Calculated results with some random noise added

aluminum nitride, Ca on the Al site (CaAl) by approximate HSE06 -> donor level (0/+) above Ev 0.56 eV
ordered Hf0.5Zr0.5O2 (Pc, monoclinic), Ga-Sr pair (GaHf–SrHf), atomically ordered alloy by approximate HSE06 (remark: the host may rearrange around Ga_Hf–Sr_Hf(0); the host may rearrange around Ga_Hf–Sr_Hf(-1)) -> acceptor level (-/0) above Ev 0.61 eV
bixbyite indium oxide (Ia-3, cubic), C-Sn pair (CO–SnIn) by approximate HSE06 (remark: at or just beyond a band edge in HSE06) -> acceptor level (-/0) above Ev 2.28 eV
baddeleyite-type hafnium oxide, Sc-Sc pair (ScHf–ScHf) by approximate HSE06 (remark: the host may rearrange around Sc_Hf–Sc_Hf(+2); the host may rearrange around Sc_Hf–Sc_Hf(+1)) -> double donor level (+/2+) above Ev 0.46 eV
α-quartz silica (P3221, trigonal), Ge-N pair (GeSi–NO) by approximate HSE06 -> acceptor level (-/0) above Ev 4.09 eV
anatase TiO2 (I41/amd), vacancy of O next to interstitial H by approximate HSE06 (remark: the atom fills the vacancy) -> transition level (+/3+) above Ev 3.51 eV
baddeleyite (zirconia), Cl-Si pair (ClO–SiZr) by approximate HSE06 (remark: the host may rearrange around Cl_O–Si_Zr(+3)) -> transition level (+/3+) above Ev 0.41 eV
4H-silicon carbide, C-H pair (C_{i}–H_{i}) by approximate HSE06 -> donor level (0/+) above Ev 1.31 eV
IGZO (P2/m, monoclinic), Li-Sn pair (LiZn–SnIn), atomically ordered alloy by approximate HSE06 -> double donor level (+/2+) above Ev -0.11 eV
cubic scandium oxide (Ia-3, cubic), O monovacancy (VO) by approximate HSE06 -> acceptor level (-/0) above Ev 4.76 eV
β-Si3N4 (P63/m), Mg on Si's site next to interstitial H by approximate HSE06 -> acceptor level (-/0) above Ev 0.82 eV
gallium nitride, As-Mg pair (AsN–MgGa) by approximate HSE06 (remark: As_N–Mg_Ga can rearrange into a lower defect) -> acceptor level (-/0) above Ev 0.88 eV
zinc-blende Si0.5Ge0.5, vacancy-O pair (V_{Ge}–O_{i}), atomically ordered alloy by approximate HSE06 (remark: the host may rearrange around v_Ge–O_i(-1); v_Ge–O_i(-2) can rearrange into a lower defect; the host may rearrange around v_Ge–O_i(-2); v_Ge–O_i can rearrange into a lower defect) -> double acceptor level (2-/-) above Ev 0.94 eV
zinc oxide, Ag-Li pair (Ag_{Zn}–Li_{i}) by approximate HSE06 -> donor level (0/+) above Ev 0.36 eV
ZrSiO4 (I41/amd), N on O's site next to Y on Zr's site by approximate HSE06 (remark: the host may rearrange around N_O–Y_Zr(+1)) -> donor level (0/+) above Ev 1.6 eV
sinoite (disilicon dinitride oxide), B-vacancy pair (BSi–VN) by approximate HSE06 (remark: B_Si–v_N can rearrange into a lower defect) -> transition level (2-/0) above Ev 5.15 eV
alpha-alumina (R-3c, rhombohedral), Zn-vacancy pair (ZnAl–VAl) by approximate HSE06 (remark: Zn_Al–v_Al(+1) can rearrange into a lower defect; Zn_Al–v_Al(0) can rearrange into a lower defect; Zn_Al–v_Al can rearrange into a lower defect) -> donor level (0/+) above Ev 0.88 eV
cubic diamond (carbon), vacancy-H pair (V_{C}–H_{i}) by approximate HSE06 -> acceptor level (-/0) above Ev 2.45 eV
rutile tin dioxide (P42/mnm, tetragonal), oxygen divacancy (VO–VO) by approximate HSE06 (remark: v_O–v_O(+4) may not be converged) -> transition level (2+/4+) above Ev 1.52 eV
MgO (Fm-3m), B on Mg's site next to Li on Mg's site by approximate HSE06 -> acceptor level (-/0) above Ev 6.44 eV
zinc-blende GaSb (F-43m), vacancy of Ga next to a vacancy of Sb by approximate HSE06 -> transition level (2-/0) above Ev 0.32 eV
indium phosphide, O-P pair (OP–PIn) by approximate HSE06 -> transition level (+/3+) above Ev 0.08 eV
zircon-type hafnium silicate, B-N pair (BSi–NO) by approximate HSE06 (remark: B_Si–N_O(+4) has rearranged away from the named sites) -> transition level (3+/4+) above Ev 1.89 eV
diamond-cubic Ge (Fd-3m), N on Ge's site next to interstitial H by approximate HSE06 (remark: at or just beyond a band edge in HSE06) -> donor level (0/+) above Ev -0.16 eV
cubic Y2O3 (Ia-3), Ca on Y's site next to Ca on Y's site by approximate HSE06 -> transition level (2-/0) above Ev 1.14 eV
β-Ga2O3 (C2/m), C on O's site next to a vacancy of O by approximate HSE06 -> transition level (0/2+) above Ev 2.66 eV
2H-molybdenum disulfide, O-Re pair (OS–ReMo) by approximate HSE06 -> donor level (0/+) above Ev 0.44 eV